Estimated by a model fitted to DFT

Formula, Space group, Case, Functional, Remark, Result
4H-SiC, -, Al on Si's site next to interstitial Ni, ML-estimated HSE06, -, "complex binding energy, Al_Si(-1) + Ni_i(+1) → Al_Si–Ni_i(0) 0.88 eV"
monoclinic HfO2, -, Nb substituting for Hf paired with Ni substituting for Hf, surrogate HSE06, -, reaction energy gain for Nb_Hf(0) + Ni_Hf(-2) → Nb_Hf–Ni_Hf(-2) 0.17 eV
wurtzite GaN, P63mc, nearest-neighbor pair of a Ni_i interstitial and interstitial N, ML-HSE06, shallow levels aren't counted, CBM-referenced depth of ε(0/-1) 0.62 eV
bulk 2H-WS2, -, complex of substitutional Se on the S sublattice and a vacant W site, ML-HSE06, -, binding energy evaluated at the conduction band's bottom 0.16 eV
orthorhombic YF3, -, diffusing Hf interstitials [+2], ML-predicted r2SCAN, -, migration barrier 1.74 eV
cuprite Cu2O, -, Ag_Cu-V_O complex, surrogate HSE06, -, association energy for Ag_Cu(0) + v_O(0) → Ag_Cu–v_O(0) 0.37 eV
β-Ga2O3, -, Br_O substitutional defect and Mo substituting for Ga on neighbouring sites, ML-predicted HSE06, -, binding energy of the pair in charge state +3 -0.95 eV
zinc-blende InP, -, Be_In-Fe_In complex, surrogate HSE06, -, fixed-charge binding energy for Be_In(-1) + Fe_In(0) → Be_In–Fe_In(-1) 0.01 eV
wurtzite AlN, -, N replacing an Al atom paired with a missing Al atom, ML-predicted HSE06, -, binding energy (positive if they attract) (Fermi level at the conduction band's bottom) -2.48 eV
2H-WSe2, P63/mmc, Co_i-N_i pair, ML-predicted HSE06, -, binding energy evaluated at mid-gap 0.77 eV
rutile SnO2, -, Na_i defect paired with substitutional In on the Sn site at nearest-neighbour distance, ML-predicted HSE06, -, binding energy associated with In_Sn(0) + Na_i(+1) → In_Sn–Na_i(+1) 0.24 eV
β-Si3N4, -, Cd on Si's site next to P on N's site, ML-estimated HSE06, -, association energy for Cd_Si(+1) + P_N(+2) → Cd_Si–P_N(+3) 5.11 eV
Ge, -, "-2 state of Se on Ge moving with a neighbouring V_Ge, diamond-cubic", ML-predicted HSE06, -, migration barrier 1.33 eV
sapphire (Al2O3), -, S on the O sublattice adjacent to La on the Al sublattice, surrogate HSE06, shallow levels aren't counted, ε(+4/+2) measured down from the conduction band edge 7.25 eV
La2O3, -, "As on the O site paired with a O vacancy, q = +1, hexagonal", surrogate r2SCAN, -, hopping barrier for long-range diffusion 1.85 eV
CdTe, -, "interstitial Ta atom, q = +2, zinc-blende", ML-estimated r2SCAN, -, kinetic barrier to long-range diffusion 1.24 eV